Calculated results with some random noise added

Calculations on a fluorine-on-oxygen substitution next to a silver-on-zinc substitution (F(O)–Ag(Zn)) in O1 Zn1 with approximate HSE06 yield a complex binding energy (energy cost of separating the pair) for neutral defects of 2.14 eV. Calculations on N on S's site next to Ti on Mo's site in 2H-MoS2 (P63/mmc) with approximate HSE06 yield a complex binding energy (energy cost of separating the pair) for neutral defects of 0.48 eV. Calculations on Mg on Ga's site next to Si on As's site in zinc-blende GaAs (F-43m) with approximate HSE06 yield a complex binding energy (energy cost of separating the pair) for (Mg(Ga)–Si(As))^{-1} formed from Mg(Ga)^{-1} + Si(As)^{-1} + h⁺ of 0.1 eV. With approximate HSE06, we obtain for N on O's site next to Y on Ti's site in anatase TiO2 (I41/amd) a complex binding energy (energy cost of separating the pair) for neutral defects of 1.42 eV. Calculations on F on O's site next to interstitial H in HfZrO4 (Pc) (an ordered alloy) with approximate HSE06 yield a complex binding energy (energy cost of separating the pair) for (F(O)–H(i))^{-2} formed from F(O)^{-1} + H(i)^{-1} of 0.99 eV. Calculations on a silicon-on-indium substitution next to a nitrogen-on-oxygen substitution (Si(In)–N(O)) in bixbyite In2O3 (Ia-3) with approximate HSE06 yield a complex binding energy (energy cost of separating the pair) for (N(O)–Si(In))^{+4} formed from N(O)^{+3} + Si(In)^{+1} of 1.34 eV. Calculations on interstitial hydrogen next to a germanium vacancy (H(i)–V(Ge)) in Ge with approximate HSE06 yield a complex binding energy (energy cost of separating the pair) for Fermi level at the valence band maximum of 1.98 eV. With approximate HSE06, we obtain for a tin-on-silicon substitution next to a magnesium-on-silicon substitution (Sn(Si)–Mg(Si)) in low quartz (SiO2) a complex binding energy (energy cost of separating the pair) for (Mg(Si)–Sn(Si))^{-2} formed from Mg(Si)^{-2} + Sn(Si)^{0} of 0.09 eV. With approximate HSE06, we obtain for a vacancy of Si next to interstitial O in beta-Si3N4 (P63/m) (remark: v_Si–O_i(0) can rearrange into a lower defect; v_Si–O_i can rearrange into a lower defect; v_Si can rearrange into a lower defect) a complex binding energy (energy cost of separating the pair) for (V(Si)–O(i))^{0} formed from V(Si)^{0} + O(i)^{0} of 2.65 eV. Calculations on a zirconium-on-aluminum substitution next to a titanium-on-aluminum substitution (Zr(Al)–Ti(Al)) in corundum (Al2O3) with approximate HSE06 yield a complex binding energy (energy cost of separating the pair) for (Ti(Al)–Zr(Al))^{+2} formed from Ti(Al)^{+1} + Zr(Al)^{+1} of -0.42 eV. With approximate HSE06, we obtain for interstitial hydrogen next to the boron vacancy (H(i)–V(B)) in cubic BAs a complex binding energy (energy cost of separating the pair) for (V(B)–H(i))^{-1} formed from V(B)^{-1} + H(i)^{0} of 2.98 eV. With approximate HSE06, we obtain for a niobium-on-hafnium substitution next to an indium-on-hafnium substitution (Nb(Hf)–In(Hf)) in baddeleyite-type HfO2 a complex binding energy (energy cost of separating the pair) for Fermi level at the conduction band minimum of -0.01 eV.